Calculated results with some random noise added

formula; space group; system; functional; remark; result
monoclinic zirconium(IV) oxide; P21/c; Si–Al complex (Si(Zr)–Al(Zr)); approximate HSE06; -; binding energy (positive if they attract) (Al_Zr(0) + Si_Zr(0) → Al_Zr–Si_Zr(0)) 0.99 eV
hexagonal boron nitride; -; H–Be complex (H(i)–Be(B)); approximate HSE06; -; binding energy (positive if they attract) (Fermi level at the valence band's top) 1.27 eV
HfSiO4 (hafnium(IV) silicate); I41/amd; F–F complex (F(O)–F(O)); approximate HSE06; "F_O–F_O(0) has rearranged away from the named sites; the host may rearrange around F_O–F_O(0)"; binding energy (positive if they attract) (between neutral defects) 2.39 eV
sinoite (disilicon dinitride oxide); -; vacancy–F complex (V(O)–F(O)); approximate HSE06; -; binding energy (positive if they attract) (F_O(+1) + v_O(+2) → F_O–v_O(+3)) -1.11 eV
ZnO (zinc monoxide); -; Zn–Cu complex (Zn(i)–Cu(Zn)); approximate HSE06; Cu_Zn–Zn_i(+2) has rearranged away from the named sites; binding energy (positive if they attract) (Fermi level at the valence band's top) 0.75 eV
beta-trisilicon tetranitride; P63/m; H–P complex (H(i)–P(Si)); approximate HSE06; -; binding energy (positive if they attract) (Fermi level at mid-gap) 0.49 eV
wurtzite GaN; P63mc; Fe on Ga's site next to a vacancy of Ga; approximate HSE06; -; binding energy (positive if they attract) (between neutral defects) 0.19 eV
α-quartz SiO2; P3221; Al on Si's site next to C on O's site; approximate HSE06; Al_Si–C_O(0) has rearranged away from the named sites; binding energy (positive if they attract) (Fermi level at mid-gap) -0.36 eV
rhombohedral lanthanum aluminium oxide; -; N–N complex (N(O)–N(O)); approximate HSE06; -; binding energy (positive if they attract) (N_O(-1) + N_O(-1) → N_O–N_O(-2)) -0.16 eV
α-Al2O3; R-3c; vacancy of O next to a vacancy of O; approximate HSE06; -; binding energy (positive if they attract) (v_O(0) + v_O(0) → v_O–v_O(0)) 0.41 eV
monoclinic HfO2; P21/c; C on O's site next to Y on Hf's site; approximate HSE06; "C_O–Y_Hf(+5) has rearranged away from the named sites; C_O–Y_Hf(+5) may not be converged; the host may rearrange around C_O(+6); C_O(+6) may not be converged; the host may rearrange around Y_Hf(+1)"; binding energy (positive if they attract) (Fermi level at the host's own trapped hole's level) 1.19 eV
wurtzite AlN; P63mc; Li on Al's site next to a vacancy of N; approximate HSE06; -; binding energy (positive if they attract) (Li_Al(0) + v_N(+2) → Li_Al–v_N(+2)) 2.72 eV
rutile SnO2; P42/mnm; Zn on Sn's site next to interstitial H; approximate HSE06; "the host may rearrange around Zn_Sn–H_i(+1); the host may rearrange around Zn_Sn(+2)"; binding energy (positive if they attract) (Fermi level at the valence band's top) 0.31 eV
beta-gallium sesquioxide; -; Zr–F complex (Zr(Ga)–F(O)); approximate HSE06; -; binding energy (positive if they attract) (between neutral defects) -0.51 eV
diamond-cubic Ge; Fd-3m; Sn on Ge's site next to a vacancy of Ge; approximate HSE06; -; binding energy (positive if they attract) (Fermi level at mid-gap) 1.14 eV
Si (elemental silicon); -; F–Ga complex (F(i)–Ga(Si)); approximate HSE06; -; binding energy (positive if they attract) (between neutral defects) 1.95 eV